Estimates, from a fitted model

Columns: ML-estimated Debye temperature θ_D [kelvins]; ML-estimated compression modulus [GPa]; ML-estimated thermal conductivity [W/(m K)]; ML-estimated shear modulus [gigapascals]
LiCa6SmGe4, 321, 46, 1.1, 31.5
Sr5Zr2Ag, 163, 23, 1.0, 10.4
LuV₆Cu₆, 352, 140, 13, 57
Cd₃FeW₄, 277, 170, 17, 69
PdN2, 421, 130, 60, 76
LaRu₄Si₁₂, 553, 170, 6.3, 101
GeZnNi3, 342, 160, 19, 63
ordered Si₀.₇₅Sn₀.₂₅, 411, 79, 30, 47.3
La₂.₃B₀.₇As₆Pd₂₀, 233, 140, 14, 38.9
Fe₂.₈₃₂₄Ru₀.₀₈₇₆Ge₁.₀₂Te₂, 213, 44, 4.8, 23.6
Er₃Fe₂Bi₄Pd₄, 173, 90, 5.2, 27.6
Zr2Ni0.41Fe0.59, 237, 100, 6.6, 26.2
PbPtAg₂, 148, 110, 31, 22.1
Ce₀.₉₄Eu₀.₀₆ErS₃, 281, 80, 1.1, 36.4
YbAl6Ge6, 320, 72, 13, 36.6
Li2ZrFe3S6, 325, 58, 1.8, 28.5